Estimates, from a fitted model

For each compound: ML-estimated forbidden gap [eV]; ML-estimated thermal conductivity κ [W/m·K]; ML-estimated mean atomic volume [Å³]; ML-estimated incompressibility [GPa]
GdLuCo2O6 | 1.4, 3.71, 10.40, 193
ZnIn2Se2S2 | 2.2, 2.98, 25.1, 40.1
NaNb2SnS10 | 1.7, 1.35, 22.8, 28.5
SmCu2TaO6 | 2.1, 2.22, 11.89, 124
F3AsRu2O9 | 2.2, 2.02, 14.57, 16.8
Cs0.2Rb0.8Sn2Br5 | 3.2, 0.420, 33.2, 14.3
Be2Cd3Si3Ag6S14 | 2.8, 0.57, 20.4, 65
NaFeAs0.6N1.4O7 | 2.4, 2.37, 12.59, 43.0
Sr0.15Ba0.85Te | 3.1, 2.45, 41.3, 33.3
PbO1.88Te0.12 | 2.1, 2.00, 14.73, 93
Na0.5Li1.5IrO3 | 0.31, 3.76, 9.70, 104
Te7In2Bi3I | 0.63, 0.51, 33.9, 30.1
HoLuS3 | 2.5, 1.62, 22.4, 77
Rb2TlSbTe4 | 0.73, 0.399, 37.5, 15.4
Ag2TeSe3 | 1.2, 0.431, 25.1, 28.3
Ag2Mo3Se4 [P-1] | 0.67, 1.13, 19.79, 68
NiC2(ON)2 | 3.4, 5.6, 11.90, 37.9
AgFe0.3Bi0.7SeO | 0.8, 0.55, 18.48, 67
Hf2Mn2Ni13H2O20 | 2.9, 4.17, 9.71, 181
Ho0.9Yb0.1Bi3O6 [C2/c] | 2.9, 1.19, 16.04, 72
OsSe0.6S1.35 | 1.7, 13.8, 15.70, 197
CsSi2N3 | 4.8, 10.2, 13.63, 136
Mn0.59Zn0.41GeN2 | 2.6, 10.4, 11.89, 168
Pr0.2Lu1.8Si2O7 | 7.0, 4.52, 12.57, 162
Nb0.9Ta0.1O2F | 3.3, 2.43, 14.20, 41.6
Ce0.84Sm0.16O1.9 | 3.2, 6.7, 13.58, 192
K6Sr2Co9Te12S2 | 0.48, 1.02, 27.2, 27.7
Ga6SnTe10 | 1.1, 1.10, 31.8, 29.3
RbY0.95La0.05Se2O6 | 4.9, 1.49, 17.48, 30.0
Na2SiTeO6 [R3] | 4.5, 3.70, 11.64, 83
Ag3Bi6IS10 | 0.8, 0.395, 24.6, 44.2
Cr11(CuO15)2 | 1.1, 3.00, 13.79, 39.8